Estimates for ideal, clean interfaces

tetragonal SrGa4 (112) deposited on γ-Ni (111) was studied in ML-r2SCAN+rVV10, where its work of separation equals 2.88 J/m^2.